Crystal; Symmetry; Functional; Stiffness matrix element C13 [GPa]
trigonal NiSiSn2; P-3m1; ML-r2SCAN; 54